# A fitted model's guesses for real and hypothetical materials

Q: What does ML-r²SCAN+rVV10 give for a (010)-oriented SrPb2O3 surface (Pcca, orthorhombic) (from the bulk band edges)?
A: The ionization potential (IP) is 5.16 eV.

Q: What does ML-HSE06 give for a (40-3)-oriented Cu2ZrSiSeS3 surface (Cm, monoclinic) (from the bulk band edges)?
A: The ionization potential (IP) is 5.72 eV.

Task: estimate the ML-r²SCAN result for a (10-10)-oriented Ca3Bi2WO9 surface (P-3c1, trigonal) (from the bulk band edges).
Answer: ionization potential (IP) 4.59 eV

Task: estimate the ML-HSE06 result for a (0001)-oriented Ce2Te3 surface (R-3m, rhombohedral) (from the bulk band edges).
Answer: ionization potential (IP) 6.07 eV